Crystal, Space group, Method, Plasma frequency [eV]
VNi₆Zn intermetallic, P4/mmm, ML-r2SCAN, 2.79